formula & theory & valence offset (film less substrate) [eV] \\
\hline
triclinic HfZrO4(001) [baddeleyite (001)] deposited on CaMoO4(001) & ML-r²SCAN+rVV10 with HSE06 band edges & 0.62 \\
Sc2S3(001) deposited on Si3Ge(112) [diamond structure (110)] & ML-r²SCAN+rVV10 with HSE06 band edges & -1.40 \\
hexagonal CdSe(10-10) deposited on LiCl(100) & ML-r²SCAN+rVV10 with HSE06 band edges & 2.17 \\
SnS(100) deposited on LaGaO3(100) & ML-r²SCAN+rVV10 with HSE06 band edges & 3.25 \\
BaSrTi2O6(100) [perovskite (110)] deposited on MoSe2(0001) & ML-r²SCAN+rVV10 with HSE06 band edges & -1.79 \\
ZnO(11-20) deposited on Ge(100) & ML-r²SCAN+rVV10 with HSE06 band edges & -2.51 \\
BaO(100) deposited on ZrOS(110) & ML-r²SCAN+rVV10 with HSE06 band edges & 0.17 \\
Ca3GeO(121) deposited on BaF2(111) & ML-r²SCAN+rVV10 with HSE06 band edges & 7.04 \\